Mg3Te2Se (R-3m, No. 166) by ML-r2SCAN+rVV10 → mean electron effective mass 0.31 m_e
La3YGa4O12 (R3c, No. 161) by ML-r²SCAN → mean electron effective mass 0.46 m_e
Sr2Cu4GePbSe6S2 (P1) by ML-r2SCAN+rVV10 → mean electron effective mass 0.43 m_e
La4Mo2O11 (P21/c, No. 14) by ML-r2SCAN+U → mean electron effective mass 5.9 m_e
ScBiSn2O7 (Imma, No. 74) by ML-r²SCAN → mean electron effective mass 0.69 m_e
LuI3 (P63/mmc) by ML-r2SCAN+rVV10 → mean electron effective mass 0.80 m_e
GeB4O7 (P2/c) by ML-r²SCAN → mean electron effective mass 1.06 m_e
Ba2MgZnO4 (Pna21) by ML-r²SCAN → mean electron effective mass 0.44 m_e